Estimates, from a fitted model

For each compound: ML-estimated thermal conductivity k [W/(cm K)]; ML-estimated atomic volume [Å³]; ML-estimated formation energy [eV/atom]; ML-estimated bulk modulus [GPa]; ML-estimated shear modulus [GPa]
BiDySe2O: 0.0141 22.9 -1.75 67 30
ZnSb2Ru3O12: 0.070 10.91 -1.39 210 80
SnAg2CaSe4: 0.00462 25.7 -0.74 39 13
Zr2LaKO6 (Pm-3m, cubic): 0.0358 14.15 -3.58 150 90
NbRb7P4: 0.0076 35.3 -0.56 18 7.8
Sr2MgLi2S2O2: 0.0268 16.38 -2.37 67 45
Zn0.71Mg0.29Se: 0.0435 23.6 -1.04 59 24
GaCa3P3: 0.0247 23.2 -1.15 56 34
Sc1.55La0.45Si2O7: 0.0410 11.96 -3.54 150 66
SnCrTe3: 0.0120 28.8 -0.31 33 17
Nb4SiSe0.01Te3.99: 0.0107 24.4 -0.57 55 32
praseodymium dititanate: 0.0176 12.41 -3.62 170 80
magnesium tellurite: 0.0233 13.49 -1.97 63 41
Ca3Al2As4: 0.0258 24.1 -1.06 54 34
Re3S4Cl: 0.0232 21.0 -0.65 26 19
Al5Dy3O12: 0.092 10.84 -3.66 190 110
ZrI0.62Br2.48: 0.0154 32.7 -1.53 15 8
Sr1.004Mg0.982Fe0.011Mn0.0027Zn0.0003C2O6: 0.0371 11.25 -2.41 90 41
CoNdCaO4: 0.0313 12.15 -2.79 140 72
Cu3NbS3.71Se0.29: 0.0322 20.4 -0.70 44 26
Sr1.83La0.17CrWO6: 0.0303 12.35 -2.81 160 80
LiCaBi: 0.0263 25.9 -0.89 37 27
O4Cl3: 0.0196 18.06 -0.03 10 6.5
Rb2Ti(HO)6: 0.0094 11.50 -1.70 32 16